Calculated results with some random noise added

approximate r2SCAN predicts that F interstitial in the +1 charge state in BAs (zinc-blende) (remark: At the lowest form or the saddle a carrier is only weakly bound, and spreads over much of the supercell; The program warned of excitonic_instability at the lowest form or on the highest hop, so an electronic state may not be the lowest) has a diffusion barrier (in all three dimensions) of 1.93 eV. approximate r2SCAN gives the Ca_Ga–V_Ga complex in the -4 charge state in zinc-blende GaP (remark: The guest and the vacancy have formal charges of one sign, so they may repel, and be kept together only by the definition; The r2SCAN search in 216 sites also met a path whose top is at only about 1.9 eV) a rate-limiting migration barrier (in all three dimensions) of 2.65 eV. approximate r2SCAN predicts that interstitially diffusing Sb carrying total charge +3 in SiO2 (α-quartz) (remark: The lowest form's or the saddle's largest moves, in the smaller cell and then in HSE06, add up to over 0.8 Å, so HSE06's value is less sure) has a migration barrier (along [0 0 1]) of 0.66 eV. approximate r2SCAN gives the Al interstitial carrying total charge +1 in SiC (4H) a migration enthalpy (within the (0 0 1) plane) of 1.25 eV. approximate r2SCAN predicts that the +1 state of mobile interstitial Fe in rhombohedral YOF (unpaired electrons: 3) has a hopping barrier for long-range diffusion (within the (0 0 1) plane) of 2.61 eV. approximate r2SCAN predicts that the interstitial B atom in W (bcc) has a kinetic barrier to long-range diffusion (in all three dimensions) of 1.91 eV. approximate r2SCAN predicts that interstitial Ca, q = +2 in polar orthorhombic HfO2 (remark: r2SCAN's barrier changed by +0.47 eV from the smaller supercell to the larger, so it may not be converged in the cell's size) has a rate-limiting migration barrier (along [0 0 1]) of 2.51 eV. approximate HSE06 predicts that Ti(i) [+1] in AlAs (space group F-43m) (zinc-blende, unpaired electrons: 3) has a migration barrier (in all three dimensions) of 1.35 eV. approximate r2SCAN gives interstitially diffusing Al [+1] in WS2 (bulk 2H) (remark: r2SCAN's barrier changed by -0.12 eV from the smaller supercell to the larger, so it may not be converged in the cell's size) a migration enthalpy (within the (0 0 1) plane) of 1.56 eV. approximate r2SCAN predicts that Fe migration by the interstitial mechanism in LaAlO3 (space group R-3c) (rhombohedral, charge 0) (remark: At the highest saddle the closed shell isn't the lowest electronic state; If the spin changes on the way, to 2 unpaired electrons, the barrier in r2SCAN could be as low as 1.96 eV; If the spin changes on the way, to 2 unpaired electrons, the barrier in HSE06 could be as low as 1.80 eV) has a hopping barrier for long-range diffusion (in all three dimensions) of 2.65 eV. approximate r2SCAN predicts that N migration by the interstitial mechanism in Cu2O (space group Pn-3m) (cuprite, charge -1) (remark: At the lowest form the closed shell isn't the lowest electronic state; In HSE06 the form with 2 unpaired electrons is 0.26 eV lower, and its own barrier is 1.32 eV) has a migration barrier (in all three dimensions) of 1.54 eV. approximate r2SCAN predicts that Mg_int with charge +2 in zinc-blende ZnTe has an energy barrier for diffusion (excluding formation) (in all three dimensions) of 0.77 eV. approximate r2SCAN gives interstitial Cl with charge +1 in BeO (space group P63mc) (wurtzite) a migration barrier (within the (0 0 1) plane) of 1.63 eV. approximate r2SCAN predicts that Zr migration by the interstitial mechanism in Sc2O3 (space group Ia-3) (bixbyite, charge +2) has a hopping barrier for long-range diffusion (in all three dimensions) of 2.19 eV. approximate r2SCAN gives the +2 state of Mn atom at an interstitial site in La2O3 (space group P-3m1) (hexagonal, unpaired electrons: 5) (remark: The lowest form's or the saddle's largest moves, in the smaller cell and then in HSE06, add up to over 0.8 Å, so HSE06's value is less sure) a kinetic barrier to long-range diffusion (within the (0 0 1) plane) of 0.61 eV. approximate r2SCAN predicts that interstitial Ta [+2] in Y2O3 (bixbyite, unpaired electrons: 3) (remark: If the spin changes on the way, to 1 unpaired electrons, the barrier in r2SCAN could be as low as 2.12 eV; If the spin changes on the way, to 1 unpaired electrons, the barrier in HSE06 could be as low as 2.26 eV) has a long-range migration barrier (in all three dimensions) of 2.42 eV.